monoclinic MgV2O4 (#14), Vac_Mg migration, ion charge: 2, path: the easiest
functional: ML-r²SCAN+U on a learned potential's paths
activation barrier for hopping: 0.88 eV

orthorhombic Ac2Te3 (#70), V_Te migration, ion charge: -2, path: the easiest
functional: ML-HSE06 on a learned potential's paths
activation barrier for hopping: 1.45 eV

rhombohedral Ba2PbSb2O8 (#166), diffusion of interstitial lead, ion charge: 2, path: the easiest
functional: ML-HSE06 on a learned potential's paths
activation barrier for hopping: 0.45 eV

orthorhombic Dy2Nb3Si4 (#62), V_Dy migration, path: the easiest
functional: ML-r²SCAN on a learned potential's paths
activation barrier for hopping: 2.15 eV

rhombohedral As4Te3 (#166), diffusion of interstitial arsenic, path: the easiest
functional: ML-r²SCAN+rVV10 on a learned potential's paths
activation barrier for hopping: 0.55 eV

orthorhombic Ta2O2N (#20), V_N migration, ion charge: 3, path: the easiest
functional: ML-HSE06 on a learned potential's paths
activation barrier for hopping: 3.28 eV

Zr3Te4 (C2/m), Te migration by the vacancy mechanism, path: the easiest
functional: ML-r²SCAN on a learned potential's paths
activation barrier for hopping: 1.49 eV

GaBAs2 (I-42d), B migration by the vacancy mechanism, charge: 3, path: the easiest
functional: ML-r²SCAN on a learned potential's paths
activation barrier for hopping: 2.80 eV

tetragonal YTi2Mn4 (#139), diffusion of interstitial manganese, path: the easiest
functional: ML-r²SCAN on a learned potential's paths
activation barrier for hopping: 0.54 eV

RbHg5Br11 (C2/m), Rb migration by the vacancy mechanism, charge: 1, path: the easiest
functional: ML-r²SCAN+rVV10 on a learned potential's paths
activation barrier for hopping: 1.20 eV

monoclinic Sc2FeGe2BO10 (#14), V_O migration, ion charge: -2, path: the easiest
functional: ML-HSE06 on a learned potential's paths
activation barrier for hopping: 1.02 eV

Cu2As2O7 (Fdd2), Cu migration by the vacancy mechanism, charge: 2, path: the easiest
functional: ML-r²SCAN on a learned potential's paths
activation barrier for hopping: 1.28 eV

zircon-type DyVO4, Vac_Dy migration, ion charge: 3, path: the easiest
functional: ML-r²SCAN on a learned potential's paths
activation barrier for hopping: 2.49 eV

cubic Ga7AlAs8 (#216), diffusion of interstitial aluminum, ion charge: 3, path: the easiest
functional: ML-HSE06 on a learned potential's paths
activation barrier for hopping: 1.01 eV

monoclinic HgBe7Te8 (#5), V_Hg migration, ion charge: 2, path: the easiest
functional: ML-HSE06 on a learned potential's paths
activation barrier for hopping: 1.19 eV

Se2Bi3 (Immm), Bi migration by the interstitial mechanism, path: the easiest
functional: ML-r²SCAN+rVV10 on a learned potential's paths
activation barrier for hopping: 0.19 eV